Surrogate-model predictions

Formula, Symmetry, System, Functional, Remark, Result
α-Al2O3, -, Fe at a site normally held by Al with one W atom in place of a host Al atom as its nearest neighbour, estimated HSE06, shallow levels aren't counted, ε(-1/-2) measured down from the conduction band edge 1.37 eV
monoclinic ZrO2, -, N_i-Zr_i pair, ML-estimated HSE06, -, fixed-charge binding energy for N_i(-1) + Zr_i(+4) → N_i–Zr_i(+3) 2.02 eV
monoclinic HfO2, -, one Re atom in place of a host Hf atom as a nearest neighbour of the In_Hf substitutional defect, surrogate HSE06, -, fixed-charge binding energy for In_Hf(-1) + Re_Hf(+2) → In_Hf–Re_Hf(+1) 0.56 eV
silicon, -, N on the Si sublattice paired with the Cu_i defect at nearest-neighbour distance, ML-estimated HSE06, -, binding energy evaluated at the valence band's top 0.12 eV
C, Fd-3m, Nb on C's site next to O on C's site, ML-HSE06, shallow levels aren't counted, (+1/0) level measured from the valence band maximum 2.5 eV
4H-SiC, -, H_i-Mn_i pair, ML-estimated HSE06, shallow levels aren't counted, thermodynamic charge transition level (+1/0) from the valence band 1.69 eV
β-Ga2O3, -, P-on-O substitution in the first coordination shell of an extra Li atom between lattice sites, surrogate HSE06, shallow levels aren't counted, position of the +4/+2 level above the VBM 1.47 eV
diamond-cubic Ge, Fd-3m, Cl interstitial beside interstitial Cl, estimated HSE06, -, pair binding energy at total charge +2 0.51 eV
wurtzite AlN, P63mc, interstitial Fe next to interstitial H, ML-estimated HSE06, shallow levels aren't counted, ε(+1/0) referenced to the valence band edge 2.76 eV